Compound & Space group & Method & Remark & Result \\
\hline
amorphous Sb-Se-S-Ga (19 at.% Se, 18 at.% S and 10 at.% Ga, balance Sb) & - & ML-r2SCAN+rVV10 & a learned potential made the glass & energy of formation ΔE$_f$ -0.16 eV atom⁻¹ \\
single-layer ZrS$_2$ supported on Ir(110) & - & ML-r2SCAN+rVV10 with HSE06 band edges & this method failed a lab check & n-type barrier height 0.69 eV \\
amorphous Mo69P16Sc15 & - & ML-DFT-r2SCAN & a learned potential made the glass; the modulus is about 15% above a fully relaxed glass's & modulus of elasticity in tension 155 GPa \\
Hf3BeSi5 & P-42m & ML-DFT-r2SCAN & - & electrical resistivity at 300 K 21.3 μΩ·cm \\
Hf4 Mg3 Rh7 Zn6 & Cm & ML-DFT-r2SCAN & - & bare plasma frequency ω$_{pl}$ 3.15 eV \\
C1 F10 Li3 Mg3 O1(101) & I4/mmm & ML-r2SCAN+D3 & - & surface energy σ 0.61 J/m² \\
InAs–In$_{0.0625}$Al$_{0.9375}$As$_{0.5}$P$_{0.5}$ heterointerface, pseudomorphic on In$_{0.25}$Al$_{0.75}$P(110) & - & ML-HSE06 + spin-orbit coupling & this method failed a lab check & valence band discontinuity ΔE$_v$ (positive if higher in InAs) 1.21 eV \\
Ca1 Mn3 O5 & P1 & ML-r2SCAN+U & - & hole effective mass 3.7 m_e \\